## Hf3SnAl4 (Amm2), (010) facet
ML-r²SCAN+rVV10 results
isotropic surface stress f (tensile positive): 1.96 N/m

## IrMn2Si2 (Pbam), (201) facet
ML-DFT-r2SCAN results
isotropic surface stress f (tensile positive): 1.88 N/m

## Hf3TiO8 (I-42m), (001) surface
ML-DFT-r2SCAN results
isotropic surface stress f (tensile positive): 2.99 N/m

## Al4Ni (Im-3m), (110) facet
ML-DFT-r2SCAN results
isotropic surface stress f (tensile positive): 0.78 N/m

## Cu2ZnCoSe4 (I-42m), (001) surface
ML-DFT-r2SCAN results
isotropic surface stress f (tensile positive): -0.03 N/m

## SrSb2 (P21/m), (100) surface
ML-r²SCAN+rVV10 results
isotropic surface stress f (tensile positive): 0.29 N/m

## AlTiAs (P4/nmm), (001) facet
ML-DFT-r2SCAN results
isotropic surface stress f (tensile positive): 1.80 N/m

## SrZrAs2O8 (I-4m2), (332) facet
ML-DFT-r2SCAN results
isotropic surface stress f (tensile positive): 0.82 N/m